Machine-learned estimates follow: all values approximate what the named method would give, and none is a calculation or measurement. Some random noise has been added.

We consider P on O's site next to interstitial Pd in α-Al2O3 (R-3c), for which the ML-predicted HSE06 binding energy (positive if they attract) (between neutral defects) is 5.6 eV.
The entry for the Nb-Ta pair (Nbᵢ–Ta_Zn) in zinc blende ZnS records the ML-predicted HSE06 association energy (neutral pair from neutral constituents, positive if bound) as about 2.4 eV.
The ML-predicted HSE06 data give the pair binding energy (neutral defects, positive = bound) for a vanadium interstitial defect neighboring the oxygen vacancy in HfO2 (hafnium dioxide) (Pca21) as 1.04 eV.
Within ML-predicted HSE06, the binding energy E$_{b}$ (neutral pair from neutral constituents, positive if bound) for Ag at a substitutional site next to Ag at a substitutional site in diamond (carbon) comes to 0.1 eV.
Estimated binding energy (positive if they attract) (between neutral defects) for a Ba dopant on a Si site next to an In dopant on a Si site in β-Si₃N₄ (P6₃/m) (ML-predicted HSE06): 0.11 eV.
Using ML-predicted HSE06, we find that the binding energy of the complex (neutral defects, > 0 is attractive) for a pair made of a phosphorus-for-oxygen substitution and the gold interstitial in monoclinic ZrO2 (P2_1/c) is 1.9 eV.
For interstitial B next to interstitial Mn in cubic BAs (F-43m), we find the ML-predicted HSE06 E_bind for neutral defects (energy released on pairing) to be 1.45 eV.
The ML-predicted HSE06 result for the E_bind (> 0 is attractive) for neutral defects of the Ag(i)–Cr(i) complex in zinc-blende ZnS (#216) is about 0.8 eV.
